These calculated values have been blurred a little, so none is exact

formula  system  theory  remark  result
cubic Y$_{2}$O$_{3}$  O$_{\mathrm{i}}$–Hf$_{\mathrm{Y}}$ complex  approximate HSE06  -  (−1/−2) thermodynamic transition level above the valence band edge 5.3 eV
monoclinic Ga$_{2}$O$_{3}$  H$_{\mathrm{i}}$–Ti$_{\mathrm{Ga}}$ complex  approximate HSE06  at or just beyond a band edge in HSE06  (+1/−1) thermodynamic transition level above the valence band edge 3.86 eV